Rough figures, taken from calculations and perturbed at random.

Note on InAs0.4375P0.5625/In0.625Al0.375As0.875P0.125 on InP(001): Ec(second layer) - Ec(first layer) with approximate HSE06 + spin-orbit coupling is 0.34 eV.
Question: For a phosphorus-on-silicon substitution next to a carbon-on-oxygen substitution in quartz (SiO2) (P3221, #154), what is the binding energy (positive means attraction) for neutral pair from neutral constituents in approximate HSE? Answer: about 4.1 eV.
The short answer is that the approximate r²SCAN migration energy barrier Em parallel to the (0 0 1) plane for palladium diffusing interstitially in bulk 2H-MoS2 (neutral charge state) is about 0.7 eV.
The approximate r²SCAN result for the segregation energy from bulk Si of Al in place of Ge or Si at the interface of Ge on Si(001) (1.69×10¹⁴ per cm²) is -0.61 eV.
Entry for V_Mo-mediated Pd_Mo diffusion in Mo: approximate r²SCAN diffusion activation energy = about 3.83 eV.
As for Ge on (001) Si with C substitution for either Ge or Si at the interface (1.69×10¹⁴/cm²), the shift in the band lineup of Ge with respect to Si with approximate r²SCAN comes out at -0.03 eV.
We report the approximate HSE partitioning energy (bulk Al0.25Ga0.75As minus bulk GaAs) for Ge in place of Al or Ga at the interface of Al0.25Ga0.75As on GaAs(001) (1.56×10¹⁴ per cm²) as about -0.10 eV.
